Approximate values from a learned model for real and hypothetical materials:

In2WO5(O2) in #33
functional: ML-r2SCAN+rVV10
m_h*: 9.2 m_0

TbNiMg in P-62m
functional: ML-r2SCAN
incompressibility: 72 GPa

LaMnFeP2 in #119, La vacancy migration, path: the easiest
functional: ML-r2SCAN on a learned potential's paths
migration barrier: 2.38 eV

KPuSe4 in #125, (100) surface, from the bulk band edges
functional: ML-r2SCAN+rVV10
valence band maximum below the vacuum level: 4.59 eV

TiNi2Ga on diamond(111)
functional: ML-r2SCAN
specific interfacial energy: 3.12 J/m²

PrMgScNi8Au in #1
functional: ML-r2SCAN
electrical resistivity at 300 K: 27.6 uOhm cm

In0.3125Ga0.6875As/Si0.46875Ge0.53125 on GaAs(110)
functional: ML-HSE06 + spin-orbit coupling
remark: this method failed a lab check
conduction band discontinuity ΔE_c (positive if higher in Si0.46875Ge0.53125): 0.11 eV

CrSi31C6 in #217
functional: ML-r2SCAN
estimated electronic band gap: 0.00 eV

PrCu4Ga8 in Immm
functional: ML-r2SCAN
incompressibility: 97 GPa

KFeS2 in #15, (201) surface, from the bulk band edges
functional: ML-r2SCAN
valence band maximum below the vacuum level: 4.99 eV

amorphous N57Al43 oxynitride with 12% N
functional: ML-r2SCAN
remark: a learned potential made the glass
low-frequency dielectric constant: 7.20

V2AlSb in #194
functional: ML-HSE06
estimated electronic band gap: 0.05 eV

melt-quenched amorphous Zn5Te83S12 (at.%)
functional: ML-r2SCAN
remark: a learned potential made the glass
low-frequency dielectric constant: 34.8

LiSr2ReO6 in Fm-3m, Sr and Li on each other's sites, charge: 0
functional: ML-r2SCAN
close anti-site pair energy: 2.42 eV

PtPd6Ga3 in #160
functional: ML-r2SCAN
estimated electronic band gap: 0.00 eV

Zn4OS3 in #215, S interstitial migration, path: the easiest
functional: ML-HSE06 on a learned potential's paths
migration barrier: 0.71 eV

HfSb2Se4 in #12
functional: ML-r2SCAN
plasma frequency: 1.71 eV

a-HfSiO4 with a Cr3Pb overlayer
functional: ML-r2SCAN
remark: a learned potential made the glass
unrelaxed W_sep: 0.30 J/m²

monolayer ZrS3 on Pd(111)
functional: ML-r2SCAN+rVV10
unrelaxed work of adhesion: 1.81 J/m²

Ca3WO6 in R-3
functional: ML-r2SCAN
mean linear CTE at room temperature: 8.1 ×10⁻⁶ K⁻¹

AgBe4VO7 in #186, (10-10) surface
functional: ML-r2SCAN
valence band maximum below the vacuum level: 5.94 eV

a-HfO2 with an AlLu overlayer
functional: ML-r2SCAN
remark: a learned potential made the glass; this method failed a lab check
metal gate effective work function: 3.35 eV

Na8Ag4Sn6Bi10Ru5 in #10
functional: ML-r2SCAN+rVV10
estimated electronic band gap: 0.00 eV

Tl2TeO4 in C2
functional: ML-r2SCAN
elastic shear modulus: 14.0 GPa